compound & space group & theory & electron-phonon resistivity at 300 K [μΩ·cm] \\
\hline
HfRh & Pm$\bar{3}$m & ML-PBEsol & 24.3 \\
Ti$_3$Co$_2$Ni$_{12}$H$_{22}$ & P2/m & ML-r2SCAN & 34.9 \\
RbY4Ge5 & Cmcm & ML-r2SCAN & 69 \\
LaSc$_9$Sn$_3$S$_4$ & Pnma & ML-r2SCAN & 121 \\
In$_3$GeTe$_4$ & R$\bar{3}$m & ML-r2SCAN & 79 \\
Cu$_2$As & Fm$\bar{3}$m & ML-r2SCAN & 11.1 \\
Ba$_6$Si$_2$Sb & Immm & ML-r2SCAN & 202 \\
TiTa$_2$Mo & F$\bar{4}$3m & ML-r2SCAN & 24.8 \\
Zr$_7$Fe$_{14}$Co$_6$Ir & I4mm & ML-PBEsol & 60 \\
Pd2MoBe & P63/mmc & ML-PBEsol & 20.7 \\
YBeSi & P6$_3$/mmc & ML-PBEsol & 19.3 \\
EuAu$_5$ & R$\bar{3}$m & ML-PBEsol & 18.3 \\
La5MgTl5Pd19 & P6322 & ML-PBEsol with spin–orbit coupling & 48 \\
La$_2$Rh$_2$Si & C2/c & ML-PBEsol & 139 \\
ScFe2Ge & P4/mbm & ML-r2SCAN & 60 \\
ZrNiIn$_2$ & Cmcm & ML-r2SCAN & 41.5 \\
Sc5SnO5 & C2/m & ML-r2SCAN & 43.2 \\
Hf2Ti4AlZnOs3 & R3c & ML-r2SCAN & 86 \\
Nd$_2$SBr$_2$ & R$\bar{3}$m & ML-r2SCAN & 81 \\
ZrTi$_2$N & Cmmm & ML-PBEsol with spin–orbit coupling & 21.1 \\
K$_2$Cu$_2$HfTe$_4$ & C2/m & ML-r2SCAN & 98 \\
DyCuSi & P63mc & ML-r2SCAN & 35.7 \\
NiB$_4$IrRh$_4$ & C2/c & ML-PBEsol & 22.2 \\
Hf$_2$Te$_3$ & I$\bar{4}$m2 & ML-PBEsol & 78 \\
CsC$_7$Bi$_3$ & P6mm & ML-PBEsol & 16.6 \\
Al3PdN & Pm-3m & ML-PBEsol & 16.5 \\
TiCo4Ge3 & P4/mmm & ML-r2SCAN & 27.8 \\
CeNi2Sn2 & P4/nmm & ML-PBEsol with spin–orbit coupling & 39.8 \\
VMo$_2$B$_2$ & R$\bar{3}$m & ML-PBEsol & 12.7 \\
CuBiSb$_2$Pd$_9$ & Cmcm & ML-r2SCAN & 22.6 \\
Ta$_9$Zn & Cmmm & ML-PBEsol & 36.9 \\
Y$_2$ScInN & P4/mmm & ML-PBEsol with spin–orbit coupling & 28.8 \\